Estimates, from a fitted model

# ML-estimated Debye temperature [K]; ML-estimated melting point [kelvins]; ML-estimated atomic volume [Å³]; ML-estimated thermal conductivity [W/(m K)]; ML-estimated formation enthalpy [eV/atom]
GdSnPt: 235, 1939, 21.8, 11, -1.09
Cu15Ge4: 329, 1050, 12.44, 54, -0.03
Al1.88V0.12Fe2: 561, 1606, 12.43, 13, -0.29
KMo<sub>2</sub>As<sub>2</sub>: 222, 1491, 21.9, 9, -0.40
Ni<sub>0.01</sub>Co<sub>0.04</sub>ZrTe<sub>3</sub>: 185, 1408, 28.6, 6.4, -0.84
Ti<sub>0.023</sub>Cr<sub>2.002</sub>O<sub>0.06</sub>Se<sub>2.94</sub>: 277, 1383, 19.44, 2.3, -0.73
Mn<sub>2</sub>CuGe: 348, 1224, 13.33, 15, -0.14
Ga<sub>2</sub>Fe: 401, 1054, 13.72, 3.2, -0.16